Machine-learning estimates, not calculations

film of CaMg₂Sb₂(0001) on Sr₂PdO₃(001) | ML-r²SCAN+rVV10 | work of separation: 1.2 J/m²